Calculated results with some random noise added

approximate HSE06 predicts that the nickel–gallium complex (Ni<sub>i</sub>–Ga<sub>Si</sub>) in elemental silicon (Si) has an E<sub>bind</sub> (positive means attraction) for neutral defects of 0.55 eV.
approximate HSE06 gives the titanium–phosphorus complex (Ti<sub>Si</sub>–P<sub>Si</sub>) in 4H-carborundum an E<sub>bind</sub> (positive means attraction) for n-type limit, E<sub>F</sub> = E<sub>c</sub> of 0.37 eV.
approximate HSE06 predicts that Mg on Hf's site next to interstitial H in monoclinic HfO2 (space group P21/c) has an E<sub>bind</sub> (positive means attraction) for n-type limit, E<sub>F</sub> = E<sub>c</sub> of -0.7 eV.
approximate HSE06 gives the vacancy–lanthanum complex (V<sub>O</sub>–La<sub>Zr</sub>) in zircon (ZrSiO<sub>4</sub>) an E<sub>bind</sub> (positive means attraction) for Fermi level at the host's own trapped electron's level of -0.07 eV.
approximate HSE06 gives the nitrogen–fluorine complex (N<sub>S</sub>–F<sub>S</sub>) in 2H-moly disulfide (space group P6<sub>3</sub>/mmc) an E<sub>bind</sub> (positive means attraction) for neutral defects of 1.25 eV.
approximate HSE06 gives the germanium–iron complex (Ge<sub>Ga</sub>–Fe<sub>Ga</sub>) in β-gallium sesquioxide an E<sub>bind</sub> (positive means attraction) for (Fe<sub>Ga</sub>–Ge<sub>Ga</sub>)<sup>•</sup> from Fe<sub>Ga</sub><sup>×</sup> + Ge<sub>Ga</sub><sup>•</sup> of 0.2 eV.
approximate HSE06 predicts that the vacancy–lithium complex (V<sub>Zn</sub>–Li<sub>Zn</sub>) in zinc monoselenide (ZnSe) (remark: Li_Zn–v_Zn can rearrange into a lower defect) has an E<sub>bind</sub> (positive means attraction) for n-type limit, E<sub>F</sub> = E<sub>c</sub> of -0.71 eV.
approximate HSE06 gives the vacancy–titanium complex (V<sub>O</sub>–Ti<sub>Zr</sub>) in baddeleyite (zirconium(IV) oxide) an E<sub>bind</sub> (positive means attraction) for (Ti<sub>Zr</sub>–V<sub>O</sub>)<sup>×</sup> from Ti<sub>Zr</sub>′ + V<sub>O</sub><sup>•</sup> of 0.71 eV.
approximate HSE06 predicts that Zn on Al's site next to a vacancy of O in α-Al2O3 (space group R-3c) has an E<sub>bind</sub> (positive means attraction) for neutral defects of 4.22 eV.
approximate HSE06 predicts that Nb on W's site next to P on Se's site in 2H-WSe2 (space group P63/mmc) has an E<sub>bind</sub> (positive means attraction) for (Nb<sub>W</sub>–P<sub>Se</sub>)<sup>×</sup> from Nb<sub>W</sub>′ + P<sub>Se</sub><sup>×</sup> + h⁺ of -0.32 eV.
approximate HSE06 predicts that Cl on S's site next to a vacancy of S in zinc-blende ZnS (space group F-43m) (remark: the host may rearrange around Cl_S–v_S(0)) has an E<sub>bind</sub> (positive means attraction) for (Cl<sub>S</sub>–V<sub>S</sub>)<sup>×</sup> from Cl<sub>S</sub><sup>•</sup> + V<sub>S</sub>′ of 1.24 eV.
approximate HSE06 gives the hydrogen–lithium complex (H<sub>i</sub>–Li<sub>Zn</sub>) in zinc monoxide (ZnO) (remark: Li_Zn probably holds its hole too weakly here) an E<sub>bind</sub> (positive means attraction) for E<sub>F</sub> = E<sub>v</sub> + E<sub>g</sub>/2 of 1.1 eV.